Learned estimates of DFT results for possibly hypothetical materials (not simulated directly).

With ML-r²SCAN with HSE06 band edges, we obtain for RuSb/O-terminated diamond(111) (remark: this method failed a lab check) an electron barrier of 4.0 eV.

With ML-r²SCAN+rVV10 with HSE06 band edges, we obtain for the NbP(101) [I41md]/CaMg2As2(0001) [P-3m1] contact (remark: this method failed a lab check) an electron barrier of 0.8 eV.

Calculations on Hf2Pt2InBi intermetallic (I-42d, No. 122) with ML-r²SCAN yield a static permittivity of 22.

Calculations on a (1 1 1)-oriented surface of Sn2NbAl intermetallic (Cmcm, No. 63) with ML-r²SCAN yield a work function of 4.3 eV.

With an ML model of the study of a defect (r²SCAN, against HSE06's band edges), we obtain for an interstitial H atom in ordered Hg0.25Zn0.75Te (I-42m, No. 121) (remark: further charges may be stable) a defect's formation energy in mid-gap, under the growth that favours it of 2.0 eV.

With ML-r²SCAN, we obtain for Zr2Sc2Bi2O7 (zirconium scandium bismuth oxide) (Pmm2, No. 25) an energy of formation of -3.0 eV/atom.

Calculations on Ta3Re in contact with amorphous HfSiO4, interfacial oxygen 2 nm⁻² with ML-r²SCAN (remark: a learned potential made the glass; this method failed a lab check) yield an effective work function of 4.2 eV.

Calculations on the Al0.875In0.125As/Al0.75Ga0.25As0.75P0.25 heterojunction, coherently strained to (110)-oriented GaAs with ML-HSE06 + SOC (remark: this method failed a lab check) yield a hole barrier from the first layer into the second of 0.1 eV.

With ML-HSE, we obtain for substitutional Ti on the Hf site in RbHfF5 (rubidium hafnium fluoride) (Cmce, No. 64) (remark: further charges may be stable) a transition level above valence band (0/-1) of 6.1 eV.

With ML-r²SCAN+rVV10 with HSE06 band edges, we obtain for monolayer MoSSe (Se side down) on TiC(100) (remark: this method failed a lab check) an electron barrier of 0.9 eV.

Calculations on a (2 1 0)-oriented surface of MgGa2Te4 (magnesium gallium telluride) (Pc, No. 7) (from the bulk band edges) with ML-r²SCAN+rVV10 yield an ionization energy of 5.6 eV.

With ML-HSE, we obtain for potassium zinc fluoride (KZnF3) (Pm-3m, No. 221) an estimated band gap of 6.5 eV.

With ML-HSE06 + SOC, we obtain for the GaAs/Al0.5Ga0.5As0.5625Sb0.4375 heterojunction, coherently strained to (001)-oriented GaAs (remark: this method failed a lab check) an electron barrier from the first layer into the second of 0.3 eV.

Calculations on amorphous Zr59Co41 with ML-r²SCAN (remark: a learned potential made the glass) yield a formation energy of -0.1 eV/atom.

Calculations on a (1 1 0)-oriented surface of MnInZrSe3 (manganese indium zirconium selenide) (Cmcm, No. 63) with an ML model of the study of adsorption in HSE06+D4 (starting from r²SCAN's structures) yield an adsorption energy of H by HSE06+D4 of 0.3 eV.

With ML-r²SCAN+rVV10, we obtain for B26N27Pt (P1, No. 1) a mean lattice thermal conductivity with one isotope of each element at 300 K by the Boltzmann equation in r2SCAN of 73 W/(m K).

With ML-r²SCAN, we obtain for Cu2Al2LaTe3 (C2) a static permittivity of 18.

With ML-r²SCAN with hybrid band edges, we obtain for amorphous Zn0.8Si0.2O0.87N0.22 on MoS2 monolayer (remark: a learned potential made the glass; this method failed a lab check) an electron barrier of 1.0 eV.

Calculations on RbInGeCl6 (P312) with ML-r²SCAN+rVV10 yield an estimated band gap of 3.3 eV.

With ML-r²SCAN, we obtain for non-crystalline Al-O-N (N/(N+O) = 0.32) (remark: a learned potential made the glass) an estimated gap with tail states of 3.0 eV.

Calculations on ZnTe/MgS0.4375Te0.5625 on InAs(001) with ML-HSE06 + SOC (remark: this method failed a lab check) yield an electron barrier from the first layer into the second of 0.0 eV.

With ML-r²SCAN+rVV10 with HSE06 band edges, we obtain for TiTe2/Bi2Se3 monolayer (remark: this method failed a lab check) an electron barrier of -0.4 eV.

Calculations on the neutral Hf vacancy in Hf6Pd7Al16 intermetallic (Fm-3m, No. 225) (Hf-rich) with ML-r²SCAN yield a defect formation energy of 2.9 eV.

With ML-r²SCAN, we obtain for a (0001)-oriented surface of Sc4In2N3 (scandium indium nitride) (P-3m1, No. 164) an adsorption energy of O by r2SCAN of 0.2 eV.

With ML-r²SCAN, we obtain for an amorphous SiO2/HfO2 stack with an oxide layer whose cations are 75% cerium and 25% actinium (remark: a learned potential made the glass; this method failed a lab check; the HfO2 is largely crystalline) a threshold shift of -0.51 V.

With ML-HSE, we obtain for CsK3Zn4As4 (P63/mmc) an estimated band gap of 1.0 eV.

With an ML model of the study of adsorption in HSE06+D4 (starting from r²SCAN's structures), we obtain for a (2 0 -1)-oriented surface of Ca3Y4S8 (calcium yttrium sulfide) (C2/m, No. 12) an adsorption energy of S by HSE06+D4 of -1.1 eV.

Calculations on P63mc ZnO(11-20) on P-3m1 Ag2BaS2(0001) with ML-r²SCAN+rVV10 (remark: this method failed a lab check) yield a work of separation of 0.9 J/m².

With ML-r²SCAN with HSE06 band edges, we obtain for RhGa/AlN(0001) (remark: this method failed a lab check) an electron barrier of 2.5 eV.

With ML-HSE, we obtain for HfGeBr6 (R3) an electronic permittivity of 4.3.

With ML-r²SCAN, we obtain for Rb3AgBe2F8 (rubidium silver beryllium fluoride) (P-3m1, No. 164) a mean electron mass of 0.7 m_e.

Calculations on Te at infinite dilution in manganese (Mn) (Im-3m, No. 229) with ML-r²SCAN yield a heat of solution from its element of 0.6 eV.